KHf5Se8 [C2/m] by ML-r²SCAN -> plasma frequency 2.36 eV
Ba4LaZn2 [P-42m, tetragonal] by ML-r²SCAN -> plasma frequency 1.76 eV
MnIr3Ga2 [P4/mmm, tetragonal] by ML-r²SCAN -> plasma frequency 4.15 eV
Zn6As3Ir3O20 [C2/m, monoclinic] by ML-r²SCAN -> plasma frequency 0.71 eV
Rb4IrH6 [I-4m2, tetragonal] by ML-r2SCAN+rVV10 -> plasma frequency 1.35 eV
Ca3PdAu6Si4 [Imm2, orthorhombic] by ML-r²SCAN -> plasma frequency 3.58 eV
ScNiAuIr [C222, orthorhombic] by ML-r²SCAN -> plasma frequency 3.94 eV
CsPa2P3 [P-3m1, trigonal] by ML-r²SCAN -> plasma frequency 1.28 eV
La24Ga6BRu7 [P-6c2, hexagonal] by ML-r²SCAN -> plasma frequency 1.45 eV
Ni8Ir2Ga [C2/m, monoclinic] by ML-r²SCAN -> plasma frequency 3.44 eV
Sr2Cu9Al [Cmmm, orthorhombic] by ML-r²SCAN -> plasma frequency 5.07 eV
La3Ag2RuAu2 [P-6c2, hexagonal] by ML-r²SCAN -> plasma frequency 2.93 eV
Zr4C2Bi [Cmmm, orthorhombic] by ML-r²SCAN -> plasma frequency 3.31 eV
Y2RhAg2 [C2/m, monoclinic] by ML-r²SCAN -> plasma frequency 3.36 eV
SrPtZn2Ge [Imm2, orthorhombic] by ML-r²SCAN -> plasma frequency 5.14 eV
Ta3GeN [Cmcm, orthorhombic] by ML-r²SCAN -> plasma energy in r2SCAN 4.05 eV
La15ZnGaCo4Ir2 [Cmcm, orthorhombic] by ML-r2SCAN+rVV10 -> plasma frequency 1.94 eV
Nb8Ir3Pd4Ru [P3m1, trigonal] by ML-r²SCAN -> plasma frequency 4.38 eV
V6FeSn [Pm-3, cubic] by ML-r²SCAN -> plasma frequency 2.47 eV
YRh2Al3 [P6/mmm] by ML-r²SCAN -> plasma frequency 4.62 eV
KCuSn [Pnma, orthorhombic] by an ML model of the bands' velocities (r2SCAN, with PBEsol's spin-orbit correction) -> plasma energy in r2SCAN 2.39 eV
Cu3Sb4Al [Pmma, orthorhombic] by ML-r²SCAN -> plasma frequency 4.46 eV
La4RhPt [Cmmm, orthorhombic] by ML-r²SCAN -> plasma frequency 3.23 eV
Sn2Rh3Al [R-3m, rhombohedral] by ML-r²SCAN -> plasma frequency 4.87 eV